Estimates for ideal, clean interfaces

compound	functional	remark	work of separation [J m-2]
P63/mcm Hf5Si3(10-10) on Fd-3m YIr2(110)	ML-predicted r2SCAN+rVV10	-	6.1
P4/mmm MnIr(112) on Pm-3m SrTl(100)	ML-predicted r2SCAN+rVV10	-	2.7
Gd3BiO3 (100) deposited on BaWO4 (001)	ML-predicted r2SCAN+rVV10	-	0.8
Pd (111) deposited on Sn (100)	ML-predicted r2SCAN+rVV10	-	3.3
YGe (001) deposited on Ti2C (111)	ML-predicted r2SCAN+rVV10	-	2.8
Nb3Pt (110) deposited on Cu (110)	ML-predicted r2SCAN+rVV10	-	4.4
rhombohedral Ga2O3 (0001) deposited on Na2Te (111)	ML-predicted r2SCAN+rVV10	-	1.4
Pd3Sn (111) deposited on Mn5Ge3 (10-10)	ML-predicted r2SCAN+rVV10	-	2.6
AlGaN2 (010) [wurtzite (10-10)] deposited on MnTe (10-12)	ML-predicted r2SCAN+rVV10	-	1.1
TiAl3 (101) deposited on CuAl2 (110)	ML-predicted r2SCAN+rVV10	-	2.8
Bi2O2Te (101) deposited on BaNiF6 (10-10)	ML-predicted r2SCAN+rVV10	-	0.8
Pm-3m BaNbO3(110) on Fm-3m Rh(111)	ML-predicted r2SCAN+rVV10	-	2.1
PrCd (110) deposited on B6P (01-12)	ML-predicted r2SCAN+rVV10	this method failed a lab check: work of separation	2.7
Pt (110) deposited on RbNdO2 (10-14)	ML-predicted r2SCAN+rVV10	this method failed a lab check: work of separation	1.5
Pt (100) deposited on Ti2InN (0001)	ML-predicted r2SCAN+rVV10	-	7
TiGe2 (001) deposited on PbSe (100)	ML-predicted r2SCAN+rVV10	this method failed a lab check: work of separation	1
Tm (10-11) deposited on ScAlCO (01-12)	ML-predicted r2SCAN+rVV10	this method failed a lab check: work of separation	2.4
C2/m Sr2Ru3O10(10-1) on P4/mmm NbIr(110)	ML-predicted r2SCAN+rVV10	-	4.7
TmIn3 (110) deposited on HfW2 (110)	ML-predicted r2SCAN+rVV10	-	3.4
Ni (001) on an orthorhombic perovskite-structured LaGaO3 (010) substrate	ML-predicted r2SCAN+rVV10	this method failed a lab check: a work of adhesion's change between two substrates	2.4
Mg2NF (101) deposited on RbDyO2 (10-11)	ML-predicted r2SCAN+rVV10	-	0.8
NaScO2 (10-14) deposited on Ag2MoO4 (110)	ML-predicted r2SCAN+rVV10	-	0.8
In (110) deposited on CdSnAs2 (110)	ML-predicted r2SCAN+rVV10	this method failed a lab check: work of separation	1
Cu2CdSiTe4 (001) deposited on cubic CdSe (100)	ML-predicted r2SCAN+rVV10	-	1
YCu5 (11-21) deposited on hexagonal Co (0001)	ML-predicted r2SCAN+rVV10	-	3.3
NbRuSb (110) deposited on tetragonal GeO2 (110)	ML-predicted r2SCAN+rVV10	-	1.9
Mg (0001) on a rutile-structured OsO2 (110) substrate	ML-predicted r2SCAN+rVV10	this method has passed no lab check, and failed one on pairs that react	2.8
Fm-3m Au(100) on Pnma BaCl2(100)	ML-predicted r2SCAN+rVV10	this method failed a lab check: work of separation	0.5
P3121 Te(10-10) on Fm-3m Ar(100)	ML-predicted r2SCAN+rVV10	-	0.1
TbAs (100) deposited on ZnIn2Te4 (001)	ML-predicted r2SCAN+rVV10	this method failed a lab check: work of separation	0.6
P63/mmc NiAs(10-10) on Fm-3m Co2FeAl(110)	ML-predicted r2SCAN+rVV10	-	2.5
HfGe2 (010) deposited on PrOI (001)	ML-predicted r2SCAN+rVV10	this method failed a lab check: work of separation	0.3